{"compound": "BaTeSe3", "space_group": "Pnma, orthorhombic", "method": "ML-r²SCAN+rVV10", "elastic constant C66 [GPa]": 18}
{"compound": "Y6CuAu5", "space_group": "Cmmm, orthorhombic", "method": "ML-r2SCAN", "elastic constant C66 [GPa]": 33}
{"compound": "Cu3Ti(AsO4)4", "space_group": "Pm, monoclinic", "method": "ML-r2SCAN", "elastic constant C66 [GPa]": 30}
{"compound": "ZrAl4Fe2PdO12", "space_group": "P42/mnm", "method": "ML-r2SCAN", "elastic constant C66 [GPa]": 135}
{"compound": "TiMg3Zn", "space_group": "P21/m, monoclinic", "method": "ML-r2SCAN", "elastic constant C66 [GPa]": 37}
{"compound": "Hf3TiN2", "space_group": "Immm", "method": "ML-r2SCAN", "elastic constant C66 [GPa]": 114}
{"compound": "SrBiO2Br", "space_group": "Cmcm, orthorhombic", "method": "ML-r2SCAN", "elastic constant C66 [GPa]": 14}
{"compound": "AgAl2Se4", "space_group": "I-4, tetragonal", "method": "ML-r²SCAN+rVV10", "elastic constant C66 [GPa]": 15}
{"compound": "Mn2Co2IrPdGa2", "space_group": "P-4m2, tetragonal", "method": "ML-r2SCAN", "elastic constant C66 [GPa]": 35}
{"compound": "RhPdGe6", "space_group": "P4/mmm, tetragonal", "method": "ML-r2SCAN", "elastic constant C66 [GPa]": 43}
{"compound": "BaNd2NiN5", "space_group": "I4/mcm, tetragonal", "method": "ML-r2SCAN", "elastic constant C66 [GPa]": 58}
{"compound": "CrGa4Ge", "space_group": "P41", "method": "ML-r2SCAN", "elastic constant C66 [GPa]": 54}
{"compound": "MnNi4Ir3Pt8", "space_group": "P4/mmm, tetragonal", "method": "ML-r2SCAN", "elastic constant C66 [GPa]": 129}
{"compound": "BaSmNbBi2", "space_group": "Cmcm", "method": "ML-r²SCAN+rVV10", "elastic constant C66 [GPa]": 25}
{"compound": "La5YSe6", "space_group": "C2/m", "method": "ML-r²SCAN+rVV10", "elastic constant C66 [GPa]": 38}
{"compound": "CuScAlO4", "space_group": "Imma, orthorhombic", "method": "ML-r2SCAN", "elastic constant C66 [GPa]": 62}
{"compound": "InPSeS3", "space_group": "P1, triclinic", "method": "ML-r2SCAN", "elastic constant C66 [GPa]": 14}
{"compound": "BaSc2MnSe5", "space_group": "I4/mcm, tetragonal", "method": "ML-r²SCAN+rVV10", "elastic constant C66 [GPa]": 34}
{"compound": "La3Pt2Ga4", "space_group": "C2/m, monoclinic", "method": "ML-r2SCAN", "elastic constant C66 [GPa]": 39}
{"compound": "Fe2Rh4InGa", "space_group": "P4/mmm", "method": "ML-r2SCAN", "elastic constant C66 [GPa]": 65}
{"compound": "ScNiPt2", "space_group": "P4/mmm, tetragonal", "method": "ML-r2SCAN", "elastic constant C66 [GPa]": 123}
{"compound": "CaHfZrRh2", "space_group": "I-4m2, tetragonal", "method": "ML-r2SCAN", "elastic constant C66 [GPa]": 47}
{"compound": "Ti9Tl2Re4N12", "space_group": "P1, triclinic", "method": "ML-r2SCAN", "elastic constant C66 [GPa]": 117}
{"compound": "La2GaGe3Ir7Os", "space_group": "P-4m2", "method": "ML-r2SCAN", "elastic constant C66 [GPa]": 86}